README: all listed values are machine-learned estimates of what the stated method would give and should not be cited as calculations or measurements. Some random noise has been added.

For the Cr(110)/Pd2Si(10-11) (Fe2P structure) interface with N at 9.4 atoms per nm² (remark: this method has passed no lab check, and failed one on pairs that react), the work of separation (relaxed separated slabs minus the joined interface, per unit area, with the impurity on its preferred side) expected from surrogate r2SCAN+rVV10 is about 1.5 J/m².
Note that the surrogate r2SCAN+rVV10 impurity-modified work of separation for the Pb(001)/NiSi(011) (MnP structure) interface with 10.6 atoms/nm² of Mn (remark: this method has passed no lab check, and failed one on pairs that react) is about 2.2 J/m².
Based on surrogate r2SCAN, the work of separation for an interface holding Zr at 1/2 monolayer coverage between In(101) and δ-MoN-type MoN(0001) (remark: not checked against measurements) is estimated at 2.2 J/m2.
Density functional theory with surrogate r2SCAN+rVV10 puts the relaxed work of adhesion for Nb(110) on TiN(110) (rock salt structure) with 7.9 S atoms per square nanometre between them (remark: this method has passed no lab check, and failed one on pairs that react) at 2.0 J/m2.
The surrogate r2SCAN+rVV10 functional places the work of adhesion (energy per area to part the interface into relaxed surfaces, leaving the impurity where the energy is lower) for an interface holding 11.8 atoms of N per square nanometre between Au(111) and Re-ended ReB2(0001) (rhenium diboride structure) (remark: this method has passed no lab check, and failed one on pairs that react) at 1.5 J/m².
In this work, the work of separation for the Cu(111)/ZnTiO3(0001) (ilmenite structure) interface after the addition of 10.5 atoms of N per square nanometre (remark: this method failed a lab check: a work of adhesion's change between two substrates) at the surrogate r2SCAN+rVV10 level is 0.3 J/m2.
According to surrogate r2SCAN, the relaxed separation work for an overlayer of In(101) on Ti5Si3(10-10) (Mn5Si3 structure) with 9.7 atoms of N per square nanometre at the buried interface (remark: not checked against measurements) equals 0.4 J/m².
What does surrogate r2SCAN+rVV10 give for the work of adhesion (energy per area to part the interface into relaxed surfaces, leaving the impurity where the energy is lower) of Ag(111) in contact with tetragonal zirconia-type ZrO2(001) across an interface containing an amount of C equivalent to 0.83 ML (remark: this method failed a lab check: a work of adhesion's change between two substrates)? about 0.6 J/m2.
Result for the Cr(110)/rutile-type TiO2(100) stack with 11.1 atoms of Si per square nanometre between the layers (remark: not checked against measurements), surrogate r2SCAN level, relaxed work of adhesion: 1.5 J/m².
The value we adopt for the surrogate r2SCAN+rVV10 separation energy per unit area (after relaxation, impurity kept on the side that minimizes the energy) of lithium niobate-type LiNbO3(11-20) coated with Rh(001), with F at 1 monolayer coverage at the boundary (remark: this method failed a lab check: a work of adhesion's change between two substrates) is 0.56 J/m².
Next is Ni(001) deposited over B at a coverage of 3/4 ML on Nb2O5(110) (B-type pentoxide structure) (remark: not checked against measurements), where surrogate r2SCAN puts the film-substrate work of separation (including relaxation, with the impurity remaining on the surface where it is more stable) at about 2.2 J/m².
Here the work of separation for the Sb(0001)-on-Sr-ended SrMoO3(001) (cubic perovskite structure) interface carrying 4.8 atoms of H per square nanometre (remark: this method has passed no lab check, and failed one on pairs that react) is given by surrogate r2SCAN+rVV10 as 0.76 J/m².
Note on an overlayer of Ca(001) on Ga2O3(100) (β-gallia structure) with C at 3.4 atoms per nm² at the buried interface (remark: not checked against measurements): separation energy per unit area (after relaxation, impurity kept on the side that minimizes the energy) with surrogate r2SCAN is 0.80 J/m².
The surrogate r2SCAN value of the relaxed separation work for CuAu(101) on FeB-type TiSi(210) with 2.1 atoms of Cl per square nanometre trapped beneath the film (remark: not checked against measurements) is 1.07 J/m².
